Machine-learning estimates, not calculations

* Tl(10-11) covered by Pd<sub>3</sub>Te<sub>2</sub>(010): ML-estimated r2SCAN+rVV10 work of separation 1.38 J/m²
* I4/mcm Cr5B3(101) on P63/mmc Hf(10-10): ML-estimated r2SCAN+rVV10 work of separation 5.69 J/m²
* Fd-3m YPt2(110) on P-421c Pd4Se(001): ML-estimated r2SCAN+rVV10 work of separation 3.45 J/m²
* NaBr(100) covered by TmAu(110): ML-estimated r2SCAN+rVV10 (remark: this method failed a lab check: work of separation) work of separation 0.51 J/m²
* ThRh<sub>3</sub>(100) covered by YB<sub>4</sub>(110): ML-estimated r2SCAN+rVV10 work of separation 4.8 J/m²
* P-3m1 MgBe2N2(10-11) on Fm-3m CdO(100): ML-estimated r2SCAN+rVV10 work of separation 1.09 J/m²
* Cmcm KCuO2(110) on R-3m B6As(01-12): ML-estimated r2SCAN+rVV10 work of separation 2.2 J/m²
* TiW(100) [bcc (100)] covered by PdSb<sub>2</sub>(100): ML-estimated r2SCAN+rVV10 work of separation 2.89 J/m²
* SnSe(100) [Pnma] covered by PdTe(0001): ML-estimated r2SCAN+rVV10 (remark: this method failed a lab check: work of separation) work of separation 0.99 J/m²
* triclinic HfZrO<sub>4</sub>(110) [baddeleyite (110)] covered by Sn(101): ML-estimated r2SCAN+rVV10 (remark: this method failed a lab check: work of separation) work of separation 0.68 J/m²
* I4/m Ba2CaWO6(112) on Pnma SrHfO3(001): ML-estimated r2SCAN+rVV10 work of separation 3 J/m²
* P-6m2 MoP(10-10) on Cmce CoGe2(110): ML-estimated r2SCAN+rVV10 work of separation 2.63 J/m²
* ZnTe(110) covered by NdPdBi(110): ML-estimated r2SCAN+rVV10 work of separation 0.93 J/m²
* MoSe<sub>2</sub>(0001) covered by TaSb<sub>2</sub>(20-1): ML-estimated r2SCAN+rVV10 (remark: this method failed a lab check: work of separation) work of separation 0.33 J/m²
* SrTa<sub>2</sub>O<sub>6</sub>(001) covered by cubic ZnS(110): ML-estimated r2SCAN+rVV10 work of separation 0.56 J/m²
* Fm-3m TaC(100) on I4/m Ti4O5(001): ML-estimated r2SCAN+rVV10 work of separation 2.37 J/m²
* I4/mmm Gd2BiO2(001) on I4/mmm ZrAl3(001): ML-estimated r2SCAN+rVV10 work of separation 2.62 J/m²
* Hf<sub>3</sub>AlN(001) covered by PtCoO<sub>2</sub>(0001): ML-estimated r2SCAN+rVV10 work of separation 6.28 J/m²
* InGaP<sub>2</sub>(112) [zincblende (110)] covered by Ru(10-11): ML-estimated r2SCAN+rVV10 (remark: this method failed a lab check: work of separation) work of separation 3.35 J/m²
* CaCd<sub>2</sub>P<sub>2</sub>(0001) covered by LaInO<sub>3</sub>(110): ML-estimated r2SCAN+rVV10 work of separation 0.86 J/m²
* ScRh<sub>3</sub>(111) covered by Nb(110): ML-estimated r2SCAN+rVV10 work of separation 4.71 J/m²
* NaI(100) covered by SrMg(100): ML-estimated r2SCAN+rVV10 (remark: this method failed a lab check: work of separation) work of separation 0.28 J/m²
* NaF(100) covered by TaS<sub>3</sub>(10-2): ML-estimated r2SCAN+rVV10 (remark: this method failed a lab check: work of separation) work of separation 0.17 J/m²
* P6422 TaSi2(10-10) on I-42d ZnSnP2(110): ML-estimated r2SCAN+rVV10 (remark: this method failed a lab check: work of separation) work of separation 2 J/m²